Approximate values: calculated results with some random noise added.

Evaluating the highest transition-state energy among solute hops for Cr migration by the vacancy mechanism in Ru (P63/mmc, hcp, on Ru's site, paired with a vacancy of Ru) with approximate r2SCAN meta-GGA gives 1.5 eV.
The value we adopt for the approximate HSE06 hybrid DFT highest transition-state energy among solute hops of Al migration by the vacancy mechanism in ZrO2 (P21/c, monoclinic, on Zr's site, paired with a vacancy of Zr, charge -5) (remark: The guest and the vacancy have formal charges of one sign, so they may repel, and be kept together only by the definition) is 1.17 eV.
Based on approximate r2SCAN meta-GGA, the highest transition-state energy among solute hops for Al migration by the vacancy mechanism in GaSb (F-43m, zinc-blende, on Ga's site, paired with a vacancy of Ga, charge -3) is estimated at 1.2 eV.
For migration of the Mg_Al–V_Al pair in AlN (aluminium nitride) (P63mc, wurtzite, -4 charge state) (remark: The guest and the vacancy have formal charges of one sign, so they may repel, and be kept together only by the definition), the approximate HSE06 hybrid DFT highest transition-state energy among solute hops is about 1.47 eV.
